Properties predicted by machine learning for known or invented materials (not simulated directly)

[ML-r2SCAN] Ge2 Nd4 O7 Se1 Te2 (I41/amd, no. 141), (101)-oriented surface: surface energy = 0.74 J/m^2
[ML-r2SCAN] Ge2 La2 Se3 Si1 Y4 (I4/mmm, no. 139), (101)-oriented surface: surface energy = 0.93 J/m^2
[ML-r2SCAN] Ba3Pt7In2 (Imm2), (011) surface: surface energy = 0.93 J/m^2
[ML-r2SCAN] indium vanadate (I41/amd, no. 141), (310)-oriented surface: surface energy = 0.70 J/m^2